Estimated by a model fitted to DFT

compound & space group & system & method & remark & result \\
\hline
monoclinic HfO2 & - & Ca occupying one Hf site immediately neighbouring Ag on the Hf sublattice & ML-HSE06 & - & binding energy associated with Ag_Hf(-1) + Ca_Hf(-2) → Ag_Hf–Ca_Hf(-3) 0.29 eV \\
alpha-quartz GeO2 & P3121 & Zr at a site normally held by Ge and the Fe_i defect on neighbouring sites & surrogate HSE06 & - & stabilization energy of the pair in Zr_Ge(0) + Fe_i(+1) → Zr_Ge–Fe_i(+1) 0.21 eV \\
alpha-Al2O3 & - & Fe atom at an interstitial site beside a Zr atom occupying an Al site & ML-predicted HSE06 & shallow levels aren't counted & +4/+3 charge-state transition energy above the VBM 1 eV \\
bixbyite In2O3 & - & first-neighbour pair formed by Y substituting for In and the S-on-O substitution & surrogate HSE06 & - & binding energy (positive if they attract) (S_O(0) + Y_In(0) → S_O–Y_In(0)) -0.21 eV \\
4H-SiC & - & Ga atom occupying a C site next to a Ti_Si substitution & estimated HSE06 & - & complex binding energy with E_F at mid-gap 0.37 eV \\
wurtzite GaN & P63mc & Nb_Ga-P_N complex & estimated HSE06 & - & binding energy with the Fermi level at mid-gap 0.14 eV \\
rock-salt MgO & - & nearest-neighbour pair of the Ag_Mg substitutional defect and C on the O sublattice & estimated HSE06 & shallow levels aren't counted & transition level above valence band (-1/-2) 4.13 eV \\
InGaZnO4 & P2/m & interstitial Mn directly beside H at an interstitial site, an ordered alloy & surrogate HSE06 & - & binding energy, neutral complex from neutral partners 0.33 eV \\
hexagonal BN & - & O at a N site paired with Sn in place of one B atom & surrogate HSE06 & shallow levels aren't counted & transition level above valence band (0/-1) 5.25 eV \\
wurtzite AlN & - & nearest-neighbor pair of an extra, interstitial Mn atom and a Zn_Al substitution & ML-HSE06 & shallow levels aren't counted & charge transition level (0/-1) below the conduction band minimum 1.63 eV \\
GaSb & F-43m & B migration by the interstitial mechanism, zinc-blende, charge -1 & ML-predicted HSE06 & - & kinetic barrier to long-range diffusion 0.86 eV \\
TiO2 & P42/mnm & I_int with charge +1, rutile & ML-r2SCAN & - & migration barrier 1.16 eV \\
HfZrO4 & Pc & complex of interstitial N and K occupying one Hf site at nearest-neighbour separation, an ordered alloy & estimated HSE06 & shallow levels aren't counted & transition level above valence band (-1/-2) 2.47 eV \\
zinc-blende ZnS & - & Si substituting for S paired with a F_i interstitial & ML-estimated HSE06 & shallow levels aren't counted & thermodynamic charge transition level (-2/-3) from the valence band 2.66 eV \\
CuAu-I ordered InGaAs2 & P-4m2 & substitutional S on the As site in the first coordination shell of interstitial N, an ordered alloy & estimated HSE06 & - & neutral complex dissociation energy 0.93 eV \\
bulk 2H-MoS2 & - & single Si atom replacing Mo directly beside Ta substituting for Mo & ML-predicted HSE06 & - & fixed-charge binding energy (q = -3) -0.85 eV \\
germanium & - & P_Ge-Cr_i pair & ML-HSE06 & - & binding energy for P_Ge(+1) + Cr_i(+1) → P_Ge–Cr_i(+2) -0.19 eV \\
cubic InP & F-43m & nearest-neighbor pair of gallium substituting for phosphorus and carbon substituting for phosphorus & ML-HSE06 & shallow levels aren't counted & thermodynamic charge transition level (-1/-2) from the valence band 1.16 eV \\
β-Si3N4 & - & zirconium replacing a silicon atom next to a potassium atom at an interstitial site & ML-HSE06 & - & binding energy for Zr_Si(-1) + K_i(+1) → Zr_Si–K_i(0) 1.03 eV \\
zinc-blende GaAs & - & Na on Ga's site next to Sn on Ga's site & surrogate HSE06 & shallow levels aren't counted & transition level above valence band (0/-1) 0.09 eV \\
LiTaO3 & R3c & interstitial Pt carrying total charge 0, rhombohedral & surrogate HSE06 & - & migration energy 1.25 eV \\
monoclinic ZrO2 & P21/c & Cd_Zr-N_O pair & surrogate HSE06 & shallow levels aren't counted & energy of the +5/+3 transition above the valence band top 0.46 eV \\
diamond cubic Si & Fd-3m & Cu_i-K_i pair & ML-predicted HSE06 & shallow levels aren't counted & ε(+1/0) above the valence band maximum 1 eV \\